These calculated values have been blurred a little, so none is exact.

[approximate HSE06] The dopant energy in bulk In$_{0.5}$Al$_{0.5}$As relative to bulk InP for F_i at the In$_{0.5}$Al$_{0.5}$As/InP(001) heterointerface (1.43 × 10¹⁴ atoms per square centimeter) is -0.77 eV.
Approximate HSE06 puts the ΔE$_{m}$ for 3D migration for Hf hopping between interstitial positions in zinc-blende ZnSe (net charge +4) (remark: In r2SCAN a form with the displaced host atom further from the guest, or the host further rearranged, lies up to 0.1 eV below the lowest compact form) at about 1.00 eV.
The approximate HSE06 value of the change in band lineup (Al$_{0.25}$Ga$_{0.75}$As minus GaAs) for substitutional P on the As site at the Al$_{0.25}$Ga$_{0.75}$As/GaAs(001) interface (1.56 × 10¹⁴ atoms per square centimeter) is -0.02 eV.
We report the approximate HSE06+SOC segregation energy E$_{seg}$ from the bulk for As substituting for Si in plane 3 (site 3, 4 Si neighbors) at the a-Y$_{0.33}$Si$_{0.67}$/Si interface, sample 4 as -0.6 eV.
Within approximate HSE06, the binding energy of the complex for neutral defects (positive means attraction) for a pair made of Ga-site Be and Ga-site Li in wurtzite gallium(III) nitride (remark: the host may rearrange around Be_Ga–Li_Ga(0)) comes to about 1.12 eV.
Evaluating the (-/3-) transition level above the valence band for B on Al's site next to interstitial N in wurtzite AlN (P63mc) (remark: the host may rearrange around B_Al–N_i(-3); B_Al–N_i(-3) may not be converged) with approximate HSE06 gives 4.80 eV.
The binding energy of the complex for (B$_\text{Ge}$-V$_\text{Si}$)$^{•}$ from B$_\text{Ge}$′ + V$_\text{Si}^{•}$ + h⁺ (positive means attraction) obtained with approximate HSE06 for a pair made of Ge-site B and a vacancy on the Si sublattice in zinc-blende SiGe (chemically ordered alloy) is 0.3 eV.
For Ca in Mo at 550 K, we find the approximate r2SCAN free energy of solute segregation to grain boundaries to be about -1.3 eV.
Modelling interstitial bromine at the interface of GaAs grown on (110)-oriented germanium (1.46 × 10¹⁴ atoms per square centimeter) (remark: another sort of site lies lower) with approximate HSE06, one finds that the relative energy E$_{rel}$ on a lattice site in the 1st atomic plane of Ge (main interface site taken as zero) is -0.21 eV.
The metastable (-/2-) double acceptor level above the valence band that approximate HSE06 assigns to an oxygen–titanium divacancy in rutile titania (remark: sensitive to the host's soft mode) is 0.0 eV.
Evaluating the per-defect segregation energy for a Σ = 19 (116) boundary in copper with carbon occupying interstices 1 and 3 and substituting for the large-volume boundary atom with approximate r2SCAN gives about -1.1 eV.
Based on approximate r2SCAN, the energy to transfer the dopant from the GaAs interior to the interface for Ga- or In-site Si at the In$_{0.5}$Ga$_{0.5}$P-on-GaAs(001) interface (0.78 × 10¹⁴ atoms per square centimeter) is estimated at about -0.18 eV.
For the metastable (+/0) donor level above the valence band for a pair made of Ga-site Sn and a vacancy on the In sublattice in InGaZnO$_{4}$ (indium gallium zinc oxide) (P2/m, No. 10, chemically ordered alloy) (remark: the host may rearrange around Sn_Ga–v_In(+1); Sn_Ga–v_In(0) can rearrange into a lower defect; Sn_Ga–v_In can rearrange into a lower defect), the approximate r2SCAN value is about -0.09 eV.
